Machine-learning estimates, not calculations

formula, space group, system, theory, result
anatase titania, "I4_1/amd, tetragonal", substitutional antimony impurity at the titanium site complexed with a substitutional boron impurity at the titanium site (Sb_{Ti}–B_{Ti}), ML-predicted HSE06, binding energy (positive if they attract) (B_Ti(+1) + Sb_Ti(+1) → B_Ti–Sb_Ti(+2)) 0.24 eV
diamond-cubic germanium, "Fd-3m, cubic", substitutional chlorine complexed with substitutional gold (Cl_{Ge}–Au_{Ge}), estimated HSE06, binding energy (positive if they attract) (Au_Ge(-1) + Cl_Ge(0) → Au_Ge–Cl_Ge(-1)) 1.89 eV
α-quartz silicon dioxide, -, nitrogen at an interstitial site complexed with a substitutional hafnium impurity at the silicon site (N_{i}–Hf_{Si}), ML-predicted HSE06, binding energy (positive if they attract) (Hf_Si(0) + N_i(0) → Hf_Si–N_i(0)) 0.42 eV
3C-SiC, F-43m, Ag on Si's site next to Be on Si's site, estimated HSE06, binding energy (positive if they attract) (Ag_Si(-1) + Be_Si(-1) → Ag_Si–Be_Si(-2)) 0.33 eV
2H-aluminium nitride, -, manganese at an interstitial site complexed with a substitutional selenium impurity at the nitrogen site (Mn_{i}–Se_{N}), ML-HSE06, binding energy (positive if they attract) (between neutral defects) 0.77 eV
zinc-blende GaAs, F-43m, Ag on Ga's site next to S on As's site, ML-predicted HSE06, binding energy (positive if they attract) (Ag_Ga(-2) + S_As(+1) → Ag_Ga–S_As(-1)) 1.04 eV
β-Ga2O3, C2/m, B on Ga's site next to Ge on Ga's site, estimated HSE06, binding energy (positive if they attract) (between neutral defects) 0.08 eV
diamond cubic Si, Fd-3m, B on Si's site next to interstitial Cl, ML-HSE06, binding energy (positive if they attract) (between neutral defects) 1.84 eV
zinc-blende ZnSe, "F-43m, cubic", substitutional fluorine impurity at the selenium site complexed with a substitutional arsenic impurity at the selenium site (F_{Se}–As_{Se}), ML-estimated HSE06, binding energy (positive if they attract) (As_Se(0) + F_Se(+1) → As_Se–F_Se(+1)) 0.28 eV
zinc-blende GaSb, F-43m, Cl on Sb's site next to P on Sb's site, ML-predicted HSE06, binding energy (positive if they attract) (between neutral defects) 0.21 eV
hafnon (hafnium orthosilicate), -, fluorine at an interstitial site complexed with a substitutional boron impurity at the silicon site (F_{i}–B_{Si}), ML-estimated HSE06, binding energy (positive if they attract) (B_Si(-1) + F_i(-1) → B_Si–F_i(-2)) -0.41 eV
cubic scandium(III) oxide, "Ia-3, cubic", nickel at an interstitial site complexed with a substitutional phosphorus impurity at the scandium site (Ni_{i}–P_{Sc}), ML-estimated HSE06, binding energy (positive if they attract) (P_Sc(+2) + Ni_i(0) → P_Sc–Ni_i(+2)) 1.28 eV